Rough figures, taken from calculations and perturbed at random.

For the P-doped W Σ3(112) grain boundary (interstitial site 1), approximate r2SCAN (Ansatz, on a learned potential's structure, coarse mesh) gives the segregation energy per defect as about -1.0 eV.
With exchange and correlation described by approximate r2SCAN (Ansatz, on a learned potential's structure, cutoff ev: 650, mesh ang: 32), the segregation energy per defect for a Ru (10-15) grain boundary with interstitial C at sites 1 and 3 and substitutional O at the tight site is about -1.2 eV.
Entry for a Σ7(123) grain boundary in Mo with C in hole 1: approximate LDA (VASP, on a learned potential's structure) segregation energy per defect = -1.8 eV.
Method: approximate r²SCAN; property: segregation energy per defect; structure: the Cu Σ11(332) grain boundary with P at interstitial site 1; value: -0.33 eV.
The approximate r2SCAN (VASP, on a learned potential's structure, cutoff ev: 450, mesh ang: 32, semicore: True) segregation energy per defect for a Σ19(116) grain boundary in Mo with O in hole 3 and S for its roomy atom and O for its tight atom is about -2.14 eV.
This section concerns a (10-14) grain boundary in Ru (structure 2) with a vacancy at the tight site, whose segregation energy per defect in approximate r²SCAN is -2.6 eV.
